According to an ML model of the study of a defect (r2SCAN, against HSE06's band edges), the In$_{Ge}$ defect in GeSiTe$_{3}$ (space group P$\bar{1}$) (remark: further charges may be stable) has a defect formation energy for a midgap Fermi level, minimized over the allowed atomic chemical potentials of 0.74 eV.

At the ML-r²SCAN level, Cs2MgTiW4O16 (space group P-1) shows a shear elastic modulus of 22.9 GPa.

According to ML-HSE06 + SOC, the GaAs/Hg$_{0.0625}$Zn$_{0.9375}$Se$_{0.875}$Te$_{0.125}$ heterojunction on GaAs(001) (remark: this method failed a lab check) has a ΔE$_{v}$ (GaAs relative to Hg$_{0.0625}$Zn$_{0.9375}$Se$_{0.875}$Te$_{0.125}$) of 0.54 eV.

At the ML-r²SCAN level, Tb$_{3}$Y$_{8}$ZrOs (space group Pnma) shows an incompressibility of 45.9 GPa.

At the ML-r2SCAN+rVV10 with HSE06 band edges level, the cubic GaAs (110)/tetragonal HfO$_{2}$ (001) heterojunction shows a ΔE$_{v}$ (GaAs relative to HfO$_{2}$) of 4.07 eV.

At the ML model of a dielectric-dependent hybrid + SOC level, the LaScO$_{3}$/KTaO$_{3}$ heterojunction on SrZrO$_{3}$(001) (remark: this method failed a lab check) shows a ΔE$_{v}$ (LaScO$_{3}$ relative to KTaO$_{3}$) of -0.16 eV.

According to ML-r2SCAN+rVV10, amorphous Nb49Si43Zr6Al2 oxide (remark: a learned potential made the glass) has a Young modulus of 62 GPa.

According to ML-r2SCAN+rVV10, YAl3N4 (space group R3) has a r2SCAN-BTE orientationally averaged lattice thermal conductivity at 300 K in the isotopically pure limit of 20.8 W/m-K.

At the ML-r2SCAN+D3 level, amorphous S$_{43}$As$_{36}$Ge$_{16}$Se$_{5}$ (remark: a learned potential made the glass) shows an estimated electronic gap not counting tail states of 1.86 eV.

At the ML-r²SCAN level, TlCd$_{15}$Be$_{4}$S$_{20}$ (space group P1) shows an electronic part of the relative permittivity at the r²SCAN level of 6.15.

At the ML-r2SCAN+rVV10 level, amorphous MgO$_{0.45}$N$_{0.37}$ (remark: a learned potential made the glass) shows a formation energy E$_{f}$ of -1.65 eV atom⁻¹.

According to ML-r2SCAN+rVV10 with HSE06 band edges, the Au (111)/rutile-type GeO$_{2}$ (100) interface has a Φ$_{Bn}$ of -0.11 eV.

At the ML-r2SCAN+rVV10 with HSE06 band edges level, the ZrNCl monolayer/RhTe$_{2}$ interface (remark: this method failed a lab check) shows a Φ$_{Bn}$ of 0.50 eV.

At the ML-r2SCAN and r2SCAN+rVV10 level, RbGdS2 (space group R-3m) shows an ε(0) of 11.4.

At the ML-HSE06 level, the Cr$_{Ga}$ defect in Gd$_{2}$GaAsO$_{7}$ (space group Imma) (remark: further charges may be stable) shows a (+/0) level relative to the valence band maximum of 1.18 eV.

At the ML-r²SCAN level, ordered Hf$_{0.2}$Zr$_{0.8}$Zn (space group P4/mmm) shows a formation energy of -0.30 eV atom⁻¹.

At the ML-r2SCAN with HSE06 band edges level, the GaN (0001)/Ta$_{5}$Si$_{3}$ interface (remark: this method failed a lab check) shows a Φ$_{Bn}$ of 0.99 eV.

According to ML-HSE06, Pb$_{4}$SeCl$_{6}$ (space group Cm) has an estimated bandgap energy of 2.98 eV.

At the ML-r²SCAN level, Ca$_{5}$YIn$_{6}$ (space group Immm) shows an estimated bandgap energy of 0.00 eV.

At the ML-r²SCAN level, the (01$\bar{1}$5) SrV$_{2}$N$_{2}$ surface (space group R$\bar{3}$m) shows an E$_{surf}$ of 0.80 J m-2.

According to ML-r2SCAN+rVV10, BiGeSn$_{6}$Te$_{8}$ (space group Fm$\bar{3}$m) has a formation energy of -0.19 eV atom⁻¹.

According to an ML model of a dielectric-dependent hybrid + SOC, the β-AlGa$_{0.75}$In$_{0.25}$O$_{3}$/β-Ga$_{0.5}$Al$_{1.5}$O$_{3}$ heterojunction on β-Al$_{0.5}$Ga$_{1.5}$O$_{3}$(001) (remark: this method failed a lab check) has a ΔE$_{v}$ (β-AlIn$_{0.25}$Ga$_{0.75}$O$_{3}$ relative to β-Al$_{1.5}$Ga$_{0.5}$O$_{3}$) of 0.19 eV.

According to ML-r2SCAN with HSE06 band edges, the BeTe (001)/NbZn$_{3}$ interface (remark: this method failed a lab check) has a Φ$_{Bn}$ of 1.92 eV.

According to ML-r²SCAN, ScCrC$_{2}$ (space group Pmmn) has a bulk resistivity at room temperature of 69 uOhm cm.

According to ML-r2SCAN+rVV10, the (001) surface of Sc2As2Se5 (space group C2/m) has an ionization energy of 5.49 eV.

According to ML-r2SCAN+rVV10, Fd-3m Si(110) on P4/nmm AgLaOS(001) (remark: this method failed a lab check) has a work of separation of 1.63 J m-2.

According to ML-DD-RSH-CAM, the Al$_{Ca}$ defect in CaAl$_{4}$Se$_{7}$ (space group Pmn2$_{1}$) (remark: further charges may be stable) has a (0/-) level relative to the valence band maximum of 2.75 eV.

According to ML-r²SCAN, Hf$_{6}$Zr$_{11}$ZnIn$_{4}$C$_{9}$ (space group P$\bar{3}$c1) has a plasma energy of 2.96 eV.

According to ML-r²SCAN, a single silicon impurity atom in rhodium metal (space group Fm$\bar{3}$m) has a heat of solution ΔH$_{sol}$ from the pure element of -1.57 eV.

According to ML-r²SCAN, the a-ZrO$_{2}$–crystalline W$_{3}$Ti interface (remark: a learned potential made the glass; this method failed a lab check) has an effective work function of 3.85 eV.

According to ML-r2SCAN+rVV10 with HSE06 band edges, the Ni (001)/Si$_{2}$N$_{2}$O (010) interface has a Φ$_{Bn}$ of 4.17 eV.

At the ML-r2SCAN+rVV10 with HSE06 band edges level, P63/mmc RhTe(10-10) on P3121 Te(10-10) (remark: this method failed a lab check) shows a Φ$_{Bn}$ of 0.41 eV.